SbCo gate electrode on ZrO₂ by ML-r2SCAN meta-GGA (remark: a learned potential made the glass; this method failed a lab check) → EWF 4.7 eV
FrFeHf2O6 (Immm) by ML-r2SCAN+U → shear elastic modulus 53 GPa
BaAg₂S₂ (011̄1) surface (P3̄m1) by ML-r2SCAN meta-GGA → ionization potential (IP) 4.3 eV
Heusler Ru₂CrSn, Cr_Sn + Sn_Cr antisite pair, charge: 0 by ML-r2SCAN meta-GGA → defect formation energy E_form of a closely spaced antisite pair 1.5 eV
WSe₂(0001)/RbDyO₂(101̄4) heterojunction by ML-r2SCAN+rVV10 with HSE06 band edges (remark: 4f levels left out) → valence band offset of WSe₂ with respect to RbDyO₂ 0.2 eV
monolayer Bi2Te3 on W(111) by ML-r2SCAN+rVV10 → energy per unit area to separate the interface into unrelaxed slabs 3.1 J/m²
La₂NbO₄ (I4/m), Y on the O site (YO), growth conditions giving the lowest defect formation energy by ML-r2SCAN with HSE06 band edges (remark: further charges may be stable) → formation energy for E_F in the middle of the band gap 4.0 eV
ZnSb2Te4 (R-3m), Te migration by the vacancy mechanism, charge: -2, path: the easiest by ML-r2SCAN+rVV10 on a learned potential's paths → migration energy 1.0 eV
LaSe(100)/SrZn₂As₂(0001) by ML-r2SCAN+rVV10 (remark: this method failed a lab check) → W_sep 1.1 J/m²
RbY₂CuS₄ (Cmcm), Y-on-S antisite defect (YS) by ML-r2SCAN with HSE06 band edges (remark: further charges may be stable) → (+/0) charge transition level above the VBM 1.6 eV
Cu₃TaTe₄(100)/RbHgF₃(100) by ML-r2SCAN+rVV10 (remark: this method failed a lab check) → W_sep 1.0 J/m²
Cu solute in Ti at 600 K by ML-r2SCAN meta-GGA → ΔG_seg (bulk → GB) -0.4 eV